Estimates for ideal, clean interfaces

At the ML-estimated r²SCAN+rVV10 level, the ZrMo2 (110) (Fd-3m)/YN (100) (Fm-3m) interface (remark: this method failed a lab check: work of separation) shows a work of separation per unit area of 2.19 J/m2.
According to ML-estimated r²SCAN+rVV10, the Ni3Sn4 (001) (C2/m)/Cu2ZnGeTe4 (001) (I-4) interface (remark: this method failed a lab check: work of separation) has a work of separation per unit area of 1.37 J/m2.
At the ML-estimated r²SCAN+rVV10 level, the HfGeO4 (001) (I41/a)/ZnP2 (001) (P43212) interface shows a work of separation per unit area of 1.05 J/m2.
At the ML-estimated r²SCAN+rVV10 level, the Pt2B (0001) (P63/mmc)/InF3 (01-12) (R-3c) interface (remark: this method failed a lab check: work of separation) shows a work of separation per unit area of 0.96 J/m2.
According to ML-estimated r²SCAN+rVV10, the K3AuO (100) (Pm-3m)/Pb3O4 (100) (Pbam) interface has a work of separation per unit area of 0.76 J/m2.
According to ML-estimated r²SCAN+rVV10, the AuZn (110) (Pm-3m)/ZnF2 (110) (P42/mnm) interface (remark: this method failed a lab check: work of separation) has a work of separation per unit area of 0.62 J/m2.
At the ML-estimated r²SCAN+rVV10 level, CuAu(101) on SrMoO4(001) (scheelite structure) (remark: this method failed a lab check: a work of adhesion's change between two substrates) shows an interface separation energy of 0.55 J/m2.
According to ML-estimated r²SCAN+rVV10, I-43d Cu15Si4(100) on P4/mmm FePt(001) has a work of separation per unit area of 4.25 J/m2.
At the ML-estimated r²SCAN+rVV10 level, the LiI (111) (Fm-3m)/GeO2 (100) (P42/mnm) interface shows a work of separation per unit area of 0.46 J/m2.
At the ML-estimated r²SCAN+rVV10 level, the HfPdSn (110) (F-43m)/CuInS2 (110) (I-42d) interface shows a work of separation per unit area of 1.73 J/m2.
According to ML-estimated r²SCAN+rVV10, the Ge (100) (Fd-3m)/NaAlF4 (010) (Cmcm) interface has a work of separation per unit area of 0.2 J/m2.
According to ML-estimated r²SCAN+rVV10, the MgAu (110) (Pm-3m)/CuGaSe2 (110) (I-42d) interface (remark: this method failed a lab check: work of separation) has a work of separation per unit area of 1 J/m2.